Crystal	Functional	Remark	Result
a-B$_{0.6}$Al$_{0.4}$O$_{1.5}$ on a Ge substrate	ML-r2SCAN with hybrid band edges	a learned potential made the glass; this method failed a lab check	conduction band offset (CBO, B$_{0.6}$Al$_{0.4}$O$_{1.5}$ relative to Ge) 4.23 eV
a-Sn$_{0.8}$Nb$_{0.2}$O$_{2.1}$ on a SiGe substrate	ML-r2SCAN with hybrid band edges	a learned potential made the glass; this method failed a lab check	conduction band offset (CBO, Sn$_{0.8}$Nb$_{0.2}$O$_{2.1}$ relative to SiGe) -0.59 eV
a-B$_2$Mg$_2$O$_5$ on a Si substrate	ML-r2SCAN with hybrid band edges, after melting in r2SCAN	this method failed a lab check	conduction band offset (CBO, B$_2$Mg$_2$O$_5$ relative to Si) 2.37 eV
amorphous Hf0.9Sr0.1O1.63N0.18 on InGaAs2	ML-r2SCAN with hybrid band edges	a learned potential made the glass; this method failed a lab check	conduction band offset (CBO, Hf$_{0.9}$Sr$_{0.1}$O$_{1.63}$N$_{0.18}$ relative to InGaAs$_2$) 2.72 eV